formula & functional & remark & result \\
\hline
non-crystalline Ga10Sb16Te15Se59 & ML-r2SCAN+D3 & a learned potential made the glass & predicted bandgap without tail states 1.1 eV \\
amorphous Ge14S86 & ML-r2SCAN+D3 & a learned potential made the glass & predicted bandgap without tail states 2.5 eV \\
amorphous Ge72Sc15La7Al6 oxynitride with 31% N & ML-r2SCAN & a learned potential made the glass & predicted band gap including tail states 2.9 eV \\
non-crystalline Si8As25Te67 & ML-HSE06 & a learned potential made the glass & predicted bandgap without tail states 1.4 eV \\